Approximate values from a learned model for known or invented materials (not first-principles results)

According to ML-r²SCAN, W in dilute solid solution in Ag (metallic silver) has a solution energy relative to the elemental solute of 3.40 eV.
At the ML-r2SCAN+rVV10 level, TaTl₃H₁₆C₁₁ (P6₃/mmc) shows a predicted E_gap of 0.73 eV.
At the ML-r²SCAN level, Al in dilute solid solution in Ca (calcium metal) (Im3̄m) shows a solution energy relative to the elemental solute of 0.03 eV.
At the ML-r2SCAN+rVV10 level, amorphous Al oxynitride with 15% N (remark: a learned potential made the glass) shows a Young's modulus of 175 GPa.
At the ML-r2SCANh level, ZnAl2SeS3 (P1) shows a low-frequency dielectric constant of 7.5.
According to ML-HSE, Mg on Ga's site in Ga12BiAs11 (P3m1) (remark: further charges may be stable) has a (-/0) acceptor level above the valence band of 0.04 eV.
According to ML-r2SCAN with HSE06 band edges, Si-site Al (AlSi) in AgCuCdSiS₄ (I4̄) (remark: further charges may be stable) has a (-/0) acceptor level above the valence band of 0.23 eV.
According to an ML model of a learned potential, amorphous Y51S33Al16 oxide has a ρ of 4.13 g/cm3.
At the ML-r²SCAN level, AgAu₄Zn₂Ge (R3̄m) shows a plasma energy ħω_p of 7.13 eV.
At the ML-HSE level, a (213̄1)-oriented surface of ZnZrO₃ (zinc zirconate) (R3̄c) (from the bulk band edges) shows a VBM depth below vacuum of 7.78 eV.
According to ML-r²SCAN, AgMg₂InS₄ (P2/m) has a bulk modulus B0 of 78 GPa.
According to ML-r²SCAN, a (100)-oriented surface of CdP₂ (cadmium diphosphide) (P2₁/c) (from the bulk band edges) has a VBM depth below vacuum of 4.35 eV.
According to ML-r²SCAN, the (100) surface of Sr2AgGe (P21/m) has a WF of 2.41 eV.
According to an ML model of a dielectric-dependent hybrid + spin-orbit coupling, the β-Al₁.₂₅In₀.₅Ga₀.₂₅O₃–β-Ga₁.₇₅In₀.₂₅O₃ heterointerface on β-Al₀.₅In₀.₅GaO₃(010) (remark: this method failed a lab check) has a valence-band edge of β-Al₁.₂₅In₀.₅Ga₀.₂₅O₃ above that of β-In₀.₂₅Ga₁.₇₅O₃ of -0.14 eV.
At the ML-r2SCAN+rVV10 level, NaTlSnTe2 (C2/m) shows a me* of 0.258 m0.
At the ML-r²SCAN level, a Ba₃Ru gate on amorphous Al₂O₃, with 2 interfacial O atoms per nm² (remark: a learned potential made the glass) shows an unrelaxed interfacial separation energy per unit area of 2.26 J/m2.
According to ML-r²SCAN, Tl₃GeTe₃ (P1̄) (temperature: 300) has an average lattice thermal conductivity κL at 300 K without isotope scattering (Boltzmann transport equation, r2SCAN) of 0.248 W m-1 K-1.
At the ML-HSE level, Ca-site Cr (CrCa) in CaCuAs (P6₃/mmc) (remark: further charges may be stable) shows a (-/0) acceptor level above the valence band of 0.13 eV.
According to ML-r2SCAN and r2SCAN+rVV10, Bi₂Te₂S (P3̄c1) has an ε_inf of 18.1.
According to ML-r2SCAN+rVV10, Cs₂S (dicesium sulfide) (Fm3̄m) (temperature: 300 K) has a κL (isotopically pure) of 1.81 W m-1 K-1.
According to ML-r²SCAN, amorphous Te-W-O (cation ratio Te:W = 71:29) (remark: a learned potential made the glass) has a zero-frequency dielectric constant of 24.3.
According to an ML model of a dielectric-dependent hybrid + spin-orbit coupling, the CaTi₀.₅Sn₀.₅O₃–NaSbO₃ heterointerface on SrTiO₃(001) (remark: this method failed a lab check) has a conduction-band edge of NaSbO₃ above that of CaSn₀.₅Ti₀.₅O₃ of -2.44 eV.
At the ML-HSE level, Cs2Au2HgBi2 (C2/m) shows a predicted E_gap of 1.67 eV.
At the ML-HSE06 + spin-orbit coupling level, the Ge₀.₂₈₁₂₅Si₀.₇₁₈₇₅–In₀.₁₈₇₅Al₀.₆₈₇₅Ga₀.₁₂₅P heterointerface on Si₀.₁₂₅Ge₀.₈₇₅(001) (remark: this method failed a lab check) shows a conduction-band edge of In₀.₁₈₇₅Al₀.₆₈₇₅Ga₀.₁₂₅P above that of Si₀.₇₁₈₇₅Ge₀.₂₈₁₂₅ of 0.28 eV.
According to ML-r²SCAN, palladium in gold at 550 K has a free energy of grain boundary segregation of -0.06 eV.
At the ML-r2SCAN+rVV10 level, Ce (001) on TaN-terminated Ta₂N (101̄1) (remark: this method failed a lab check) shows a work of separation (WoS) of 2.97 J/m2.
At the ML-r2SCAN with HSE06 band edges level, a Ge monovacancy (VGe) in GeNiAsS₃ (P2₁2₁2₁) (growth conditions most conducive to defect formation) (remark: further charges may be stable) shows an energy of defect formation with the Fermi level at the gap centre of 1.22 eV.
According to ML-HSE, InAsO3 (P21/c) has an ε_inf of 3.84.
According to ML-r2SCAN+rVV10, a (011)-oriented surface of Ca₃Mg₃Ti₂ZnCl₂O₁₀ (P1̄) has a surface energy of 1.05 J/m2.
At the ML-HSE06 + spin-orbit coupling level, Hg0.5625Mg0.4375Te/MgTe on GaAs(001) (remark: this method failed a lab check) shows a valence-band edge of Hg₀.₅₆₂₅Mg₀.₄₃₇₅Te above that of MgTe of 0.74 eV.
According to ML-r²SCAN, a (101̄1)-oriented surface of TiNb₂N₄ (P6₃/mmc) has a surface energy of 1.84 J/m2.
At the ML-HSE level, amorphous Si₃₃Mg₃.₁Ti₂.₃O₃₇.₆N₂₄ (remark: a learned potential made the glass) shows a predicted Eg including tail states of 3.25 eV.